Surrogate-model predictions

Task: estimate the ML-estimated r2SCAN+rVV10 result for orthorhombic Nb2B3(111)/cubic Fe(110).
Answer: work of separation 4.06 J/m2

Task: estimate the ML-estimated r2SCAN+rVV10 result for tetragonal TiGa3(112)/hexagonal Re(10-11).
Answer: work of separation 4.87 J/m2

Q: What does ML-estimated r2SCAN+rVV10 give for hexagonal Zr(0001)/cubic CoSi(111)?
A: The work of separation is 4.66 J/m2.

Task: estimate the ML-estimated r2SCAN+rVV10 result for hexagonal MgB2(10-11)/MAX-phase Ti2GaN(10-11).
Answer: work of separation 2.91 J/m2

Q: What does ML-estimated r2SCAN+rVV10 give for MgCu2-type ScNi2(110)/L12 ThRh3(110)?
A: The work of separation is 4.47 J/m2.

Task: estimate the ML-estimated r2SCAN+rVV10 result for B2 PrCd(111)/hexagonal Pr(0001).
Answer: work of separation 1.79 J/m2

Q: What does ML-estimated r2SCAN+rVV10 give for hexagonal La(0001)/full-Heusler Co2FeAl(110)?
A: The work of separation is 3.12 J/m2.

Task: estimate the ML-estimated r2SCAN+rVV10 result for P63/mmc Ti2GaN(0001) on P6/mmm SrPd5(0001).
Answer: work of separation 5.37 J/m2

Q: What does ML-estimated r2SCAN+rVV10 give for tetragonal Nb3Si(100)/monoclinic Ni5Ge3(110)?
A: The work of separation is 3.7 J/m2.

Task: estimate the ML-estimated r2SCAN+rVV10 result for Fm-3m PrH2(111) on P63/mmc Pt2B(0001).
Answer: work of separation 2.89 J/m2

Q: What does ML-estimated r2SCAN+rVV10 give for P-3m1 MgBr2(0001) on I4/mmm Sr2TiO4(001)?
A: The work of separation is 0.25 J/m2.

Task: estimate the ML-estimated r2SCAN+rVV10 result for hexagonal TaSi2(0001)/cubic SrCl2(111) (remark: this method failed a lab check: work of separation).
Answer: work of separation 1.06 J/m2

Task: estimate the ML-estimated r2SCAN+rVV10 result for Fe2P-type Pd2Si(10-10)/trigonal MgCl2(0001) (remark: this method failed a lab check: work of separation).
Answer: work of separation 0.36 J/m2

Task: estimate the ML-estimated r2SCAN+rVV10 result for R-3m PtCoO2(01-12) on R32 Ni3Se2(11-20).
Answer: work of separation 2.46 J/m2

Task: estimate the ML-estimated r2SCAN+rVV10 result for R-3m PdCoO2(0001) on P2/c ZnWO4(010) (remark: this method failed a lab check: work of separation).
Answer: work of separation 1.74 J/m2

Task: estimate the ML-estimated r2SCAN+rVV10 result for tetragonal Mo3B2(110)/cubic Cs2GeF6(110) (remark: this method failed a lab check: work of separation).
Answer: work of separation 0.75 J/m2

Task: estimate the ML-estimated r2SCAN+rVV10 result for P4/mmm MnIr(112) on C2/m SrBi2O4(100) (remark: this method failed a lab check: work of separation).
Answer: work of separation 1.24 J/m2

Q: What does ML-estimated r2SCAN+rVV10 give for P63/mmc NbSe2(0001) on P-3m1 Ba5Nb4O15(0001) (remark: this method failed a lab check: work of separation)?
A: The work of separation is 0.48 J/m2.

Task: estimate the ML-estimated r2SCAN+rVV10 result for Be(0001) bonded to PtSi(011) (MnP structure) (remark: this method has passed no lab check, and failed one on pairs that react).
Answer: work of separation 2.13 J/m2

Q: What does ML-estimated r2SCAN+rVV10 give for Co2Si-type Ni2Ge(001)/trigonal Er2O2Se(01-11) (remark: this method failed a lab check: work of separation)?
A: The work of separation is 1.5 J/m2.

Q: What does ML-estimated r2SCAN+rVV10 give for B2 NdCd(110)/orthorhombic RuSb2(110) (remark: this method failed a lab check: work of separation)?
A: The work of separation is 1.87 J/m2.

Q: What does ML-estimated r2SCAN+rVV10 give for L12 ThRh3(110)/monoclinic Ba2ZnO3(010) (remark: this method failed a lab check: work of separation)?
A: The work of separation is 1.28 J/m2.

Task: estimate the ML-estimated r2SCAN+rVV10 result for Pt3Sn(111) bonded to Sc-terminated ScB2(11−21) (aluminium diboride structure) (remark: this method has passed no lab check, and failed one on pairs that react).
Answer: work of separation 3.42 J/m2

Task: estimate the ML-estimated r2SCAN+rVV10 result for β-Co(110)/cubic ZnGa2O4(110) (remark: this method failed a lab check: work of separation).
Answer: work of separation 1.7 J/m2